Within ML-r²SCAN, H-doped Ru at 600 K is found to have a ΔG_seg at grain boundaries of -0.5 eV.
Within ML-r²SCAN, Re-doped Al at 850 K is found to have a ΔG_seg at grain boundaries of -0.3 eV.
Within ML-r²SCAN, Y-doped Ti at 550 K is found to have a ΔG_seg at grain boundaries of -0.3 eV.
Within ML-r²SCAN, C-doped Ir at 800 K is found to have a ΔG_seg at grain boundaries of -1.2 eV.